{"compound": "SrYPd4In2", "space_group": "P-6m2", "method": "ML-r2SCAN meta-GGA", "C33 [GPa]": 78}